Rough figures, taken from calculations and perturbed at random

[approximate DFT-HSE06] β-Si₃N₄, carbon incorporated on the silicon sublattice neighboring phosphorus incorporated on the silicon sublattice: acceptor level (-1/0) above Ev = 3.7 eV